At the ML-r2SCAN+rVV10 level, amorphous Ta83Si17 oxide (remark: a learned potential made the glass) shows a formation energy of -3.0 eV per atom. At the ML-r2SCAN+rVV10 with HSE06 band edges level, SiGe(110)/BaF2(110) shows a VBO (SiGe − BaF2) of 5.8 eV. According to ML-DFT (r2SCAN), the K3Co2PaO6 (001) surface (space group C2/m) has a surface energy σ of 0.5 J m⁻². At the ML-r2SCAN with HSE06 band edges level, H at an interstitial site (H_i) in Na3Sb4S3Br3 (space group Pnma) (remark: further charges may be stable) shows a (+/0) defect level above the top of the valence band of 1.2 eV. At the ML-DFT (r2SCAN) level, the (01-15) surface of LaZr3N4 (space group R-3m) shows a surface energy σ of 1.6 J m⁻². At the ML-r2SCAN+rVV10 level, melt-quenched amorphous Sn–Ge–Se (15 at.% Sn, 30 at.% Ge and 55 at.% Se) (remark: a learned potential made the glass) shows a modulus of elasticity of 25 GPa. According to ML-r2SCAN+rVV10 with HSE06 band edges, the graphite/single-layer PtTe2 junction (remark: this method failed a lab check) has a φBn of 0.6 eV. According to ML-DFT (r2SCAN), Mn3Pt12Sn (space group P4/mmm) has a bulk modulus of 225 GPa. According to ML-HSE06 with spin-orbit coupling where it matters, averaged at 300 K, over all directions, GaCoP3N7 (space group Cmcm) has an average hole effective mass (HSE06) of 1.5 m₀. According to an ML model of the study of a defect (r2SCAN, against HSE06's band edges), substitutional Mo on the vanadium site (Mo_V) in CuVO3 (space group R-3) (remark: further charges may be stable) has a defect formation enthalpy at mid-gap EF under the growth conditions most favourable to the defect of 0.2 eV. According to ML-DFT (r2SCAN), the Li2BaW2O8 (11-2) surface (space group P2_1/c) has a surface energy σ of 0.4 J m⁻². At the ML-DFT (r2SCAN) level, melt-quenched amorphous HfLaON (30.5 at.% Hf, 6.2 at.% La, 49.4 at.% O and 13.9 at.% N) (remark: a learned potential made the glass) shows a static relative permittivity εr of 23. According to ML-DFT (r2SCAN), NaAlSiO4 (space group P2_13) has an estimated bandgap energy of 5.3 eV. According to ML-DFT (r2SCAN), In2Fe2C3N (space group Pmm2) has a ρ(300 K) of 40 micro-ohm cm. At the ML-DFT (r2SCAN) level, the ScY/HfO2 interface (remark: a learned potential made the glass) shows an unrelaxed work of separation of 4.2 J m⁻². At the ML-DFT (r2SCAN) level, the GaAlTeO6 (100) surface (space group P4_2nm) (from the bulk band edges) shows an IP of 8.8 eV. According to ML-DFT (r2SCAN), LuHf3Be4Ge4 (space group Fmm2) has a G-modulus of 110 GPa. According to ML-hybrid DFT (HSE06), RhCe2H6 (space group Immm) has an estimated bandgap energy of 0.0 eV. According to ML-DFT (r2SCAN), SrSnN2 (space group R-3m) has an ε(0) of 29. According to ML-r2SCAN+rVV10 with HSE06 band edges, La3TaO7(001)/SnO2(110), lattice match 2 has a VBO (La3TaO7 − SnO2) of 1.0 eV. According to ML-DFT (r2SCAN), a ZrNi2Si2 contact on Ge(111) has an energy per unit interface area of 1.0 J m⁻². At the ML-DFT (r2SCAN) level, Cu2NiAg (space group Pmmn) shows an estimated bandgap energy of 0.0 eV. According to ML-DFT (r2SCAN), PtV7 (space group Im-3m) has an αV/3 at 300 K of 7 ppm/°C. According to ML-hybrid DFT (HSE06), melt-quenched amorphous tantalum strontium oxide (Sr/(Ta+Sr) = 0.06) (remark: a learned potential made the glass) has an estimated electronic gap counting tail states of 4.5 eV. According to ML-DFT (r2SCAN), Sc3Ru2PdGa3 (space group P-62m) has a bare plasma frequency ωpl of 3.6 eV. According to ML-DFT-PBEsol, BaCoSi (space group P4/nmm) has a ρ(300 K) of 29 micro-ohm cm. At the ML-r2SCAN+U level, CrGeIrO6 (space group P4_2nm) shows a conduction-band effective mass of 2.4 m₀. According to ML-DFT (r2SCAN), a ScGa contact on N-terminated diamond(111) has an energy per unit interface area of 3.5 J m⁻². At the ML-DFT (r2SCAN) level, VCu6Rh5 (space group Immm) shows an estimated bandgap energy of 0.0 eV. At the ML-DFT (r2SCAN) level, melt-quenched amorphous Cu–N–O (12 at.% Cu, 11 at.% N and 77 at.% O) (remark: a learned potential made the glass; the modulus is about 15% above a fully relaxed glass's) shows a modulus of elasticity of 41 GPa. According to ML-r2SCAN+rVV10, melt-quenched amorphous SiYON (33.9 at.% Si, 3.4 at.% Y, 42.7 at.% O and 20.1 at.% N) (remark: a learned potential made the glass) has a formation energy of -2.3 eV per atom. At the ML-r2SCAN+rVV10 level, the SrCaGe(001)/InP(110) interface (remark: this method failed a lab check) shows an interfacial work of separation of 1.2 J m⁻².